Estimated by a model fitted to DFT

Crystal, Method, Remark, Ideal work of separation (W_sep) [J m⁻²]
P6₃/mmc Mg(0001)/I4̄2d SiO₂(110) junction, surrogate r2SCAN+rVV10, this method failed a lab check: work of separation, 1.8